Surrogate-model predictions

- rutile TiO<sub>2</sub> (P4<sub>2</sub>/mnm, No. 136), pair made of a Ta-on-Ti substitution and a P-on-O substitution: surrogate HSE06 (remark: shallow levels aren't counted) transition level above valence band (+8/+6) 1.28 eV
- 2H-WSe2 (P63/mmc), Nb on W's site next to Zr on W's site: ML-predicted HSE06 (remark: shallow levels aren't counted) transition level above valence band (0/-1) 0.18 eV
- monoclinic InGaZnO<sub>4</sub> (P2/m, No. 10), pair made of a Cr interstitial defect and a Be-on-Zn substitution, an ordered alloy: ML-estimated HSE06 (remark: shallow levels aren't counted) transition level above valence band (+4/+3) 0.04 eV
- beta-Si<sub>3</sub>N<sub>4</sub>, pair made of a Be interstitial defect and antisite Si on the N sublattice: ML-HSE06 (remark: shallow levels aren't counted) transition level above valence band (+1/-1) 4.28 eV
- α-Al2O3 (R-3c), Li on Al's site next to Ti on Al's site: ML-estimated HSE06 (remark: shallow levels aren't counted) transition level above valence band (0/-1) 1.02 eV
- molybdenite (MoS<sub>2</sub>) (P6<sub>3</sub>/mmc, No. 194), pair made of a Si-on-Mo substitution and a B-on-Mo substitution: ML-estimated HSE06 (remark: shallow levels aren't counted) transition level above valence band (-2/-3) 0.99 eV
- HfO2 (Pca21), Se on O's site next to W on Hf's site: surrogate HSE06 (remark: shallow levels aren't counted) transition level above valence band (0/-1) 4.62 eV
- 4H-SiC, pair made of a Mg-on-C substitution and a Cl-on-C substitution: surrogate HSE06 (remark: shallow levels aren't counted) transition level above valence band (0/-1) 2.73 eV